Predictions of a model fitted to DFT for real and hypothetical materials.

Task: estimate the ML-r2SCAN+rVV10 with HSE06 band edges result for MgSe(100) deposited on RbLuSe₂(0001).
Answer: valence offset (film less substrate) -2.79 eV

Q: What does ML-r2SCAN+rVV10 give for LaKS₂ in R3̄m?
A: The electron effective mass is 0.68 electron masses.

Q: What does ML-r2SCAN meta-GGA give for Ca2Si3O8 in C2/m?
A: The static dielectric constant is 10.6.

Task: estimate the ML-r2SCAN+rVV10 result for a dilute Sn dopant in Bi in R3̄m.
Answer: heat of solution from its element 0.24 eV

Q: What does ML-vdW-DF3-opt2 give for Mg3TeS2 in P-3m1?
A: The estimated band gap is 0.54 eV.

Q: What does ML-r2SCAN+U+rVV10 give for TlPr3O6 in Cmc21 (remark: without LO-TO splitting)?
A: The highest zone-center phonon is 566 cm⁻¹.

Q: What does ML-r2SCAN meta-GGA give for the V₃TiC(2 1 0) surface in Pnma?
A: The work function is 4.10 eV.

Q: What does ML-r2SCAN+rVV10 give for the (101) surface of Ba2GeP2N6 in C2221?
A: The surface energy is 1.30 J/m².

Task: estimate the ML-r2SCAN+rVV10 result for the In(101)/O-terminated PdCoO₂(0001) (delafossite type) interface (remark: this method failed a lab check).
Answer: work of separation 2.55 J/m²

Task: estimate the ML model of a dielectric-dependent hybrid+SOC result for a PbSn₀.₇₅Ti₀.₂₅O₃/La₀.₅Y₀.₅ScO₃ heterostructure, pseudomorphic on GdScO₃(001) (remark: this method failed a lab check).
Answer: hole barrier from the first layer into the second 0.64 eV

Q: What does ML-r2SCAN meta-GGA give for Sn₅Y₈P in I4̄?
A: The formation energy is -0.98 eV per atom.

Q: What does ML-r2SCAN+rVV10 give for BiAl₂As in P4̄m2?
A: The electron effective mass is 0.121 electron masses.

Q: What does ML-r2SCAN+rVV10 give for Sn₆Mg₃Sr₃Se₈S₄ in P2/m?
A: The electron effective mass is 0.271 electron masses.

Task: estimate the ML-HSE06 hybrid DFT result for the (102) surface of AgBSe2 in I-42d (from the bulk band edges).
Answer: ionization energy 5.77 eV

Q: What does ML-r2SCAN meta-GGA give for a CaTc/a-ZrO₂ gate stack (remark: a learned potential made the glass; this method failed a lab check)?
A: The effective work function is 3.56 eV.

Q: What does ML-r2SCAN meta-GGA give for amorphous SiO₂/HfO₂ with a mixed-oxide dipole layer (75% Pr, 25% Nb) (remark: a learned potential made the glass; this method failed a lab check; the HfO2 is largely crystalline)?
A: The threshold shift is -0.463 V.

Q: What does ML-HSE06+SOC give for In0.3125Al0.1875Ga0.5P/Al0.5625Ga0.4375Sb on GaSb(001) (remark: this method failed a lab check)?
A: The hole barrier from the first layer into the second is -0.43 eV.

Q: What does ML-r2SCAN meta-GGA give for ordered FeGa₀.₂Al₀.₈ in P4/mmm?
A: The estimated band gap is 0.00 eV.

Task: estimate the ML-r2SCAN+rVV10 result for a neutral Dy vacancy in Cs4NdDy3Te8 in R-3m (Dy-rich).
Answer: formation energy 7.28 eV

Task: estimate the ML-HSE06+SOC result for a MgSe₀.₆₂₅Te₀.₃₇₅/Al₀.₀₆₂₅Ga₀.₉₃₇₅Sb heterostructure, pseudomorphic on InP₀.₅₆₂₅Sb₀.₄₃₇₅(110) (remark: this method failed a lab check).
Answer: hole barrier from the first layer into the second -1.87 eV

Task: estimate the ML-HSE06 on a learned potential's paths result for O migration by the vacancy mechanism in Pd2PoO4 in I41/a (charge: -2, path: the easiest).
Answer: migration barrier 1.14 eV

Q: What does ML-HSE06 hybrid DFT give for TaScSr₂O₆ in I4/m?
A: The electronic permittivity is 4.04.

Q: What does an ML model of a dielectric-dependent hybrid+SOC give for SrSnO3/Ba0.5Sr0.5Zr0.25Ti0.75O3 on GdScO3(001) (remark: this method failed a lab check)?
A: The hole barrier from the first layer into the second is -0.78 eV.

Task: estimate the ML-r2SCAN meta-GGA result for a dilute In dopant in bcc Ta.
Answer: heat of solution from its element 0.12 eV

Task: estimate the ML-r2SCAN+rVV10 result for the Ru₃PaC(2 2 1) surface in Pm3̄m.
Answer: work function 4.09 eV

Task: estimate the ML-r2SCAN with HSE06 band edges result for Se_Sb in PdBa₃Sb₂ in Pnma (in the growth that favours it most) (remark: further charges may be stable).
Answer: formation energy with Fermi level in mid gap 1.04 eV

Task: estimate the ML-r2SCAN on a learned potential's paths result for migration of the C vacancy in Al₃Cr₅C₄ in P4/mbm (path: the easiest).
Answer: migration barrier 2.01 eV

Task: estimate the ML-r2SCAN meta-GGA result for Ca3Hf on amorphous Al2O3 (remark: a learned potential made the glass; this method failed a lab check).
Answer: effective work function 3.28 eV

Task: estimate the ML-r2SCAN, quasi-harmonic to first order result for GaTi₃ in Pm3̄n.
Answer: mean linear thermal expansion at 300 K by r2SCAN 9.1 10⁻⁶/K

Task: estimate the ML-r2SCAN with HSE06's shift result for amorphous Al61Ba39 oxide (remark: a learned potential made the glass; this method failed a lab check).
Answer: estimated Tauc gap 5.14 eV

Q: What does ML-r2SCAN+rVV10 give for IrSn₃F₃ in R3m?
A: The electron effective mass is 0.54 electron masses.

Task: estimate the ML-r2SCAN+rVV10 result for the HAt(0 0 1) surface in I4/mmm.
Answer: ionization energy 6.06 eV